Estimates, from a fitted model

For each compound: ML-estimated isotropic shear modulus [gigapascals]; ML-estimated average volume per atom [Å³]
Mg0.97Mn0.03O2H2 36.7 8.18
Sr0.92Sb5.2Ni4Zn6.8 36.1 19.03
CeNiPO 55 15.60
KH7Te4O6 9.9 15.05
FeTlS3 15.5 22.5
Pr3Nb6V2B8 104 14.17
Ba0.42Ni4Sb10.3Sn1.7 43.3 23.1
Gd2BaAl2O7 94 12.27
Co0.28Ge0.72 69 15.10
tetragonal HfNbGe (#139) 79 18.09
Si0.24Ge0.76 56 22.0
MgAg2P2O7 34.7 12.13
Nd0.75Ti0.25 17.8 29.5
As4Ir3 99 16.69
Ni2Sn 49.5 13.53
Mn2BGa 89 11.12